Output of a DFT surrogate for materials that may not exist (not first-principles results).

1. amorphous SiO2/HfO2 with an oxide layer of 75% Eu and 25% Ga: ML-DFT (r2SCAN) (remark: a learned potential made the glass; this method failed a lab check; the HfO2 is largely crystalline) Vth change -0.326 V